Estimated by a model fitted to DFT

## Mo<sub>2</sub>B(101) [I4/mcm]/RbAgO(110) [I4/mmm] interface
surrogate r2SCAN+rVV10 results
remark: this method failed a lab check: work of separation
work of interfacial separation: 2 J m⁻²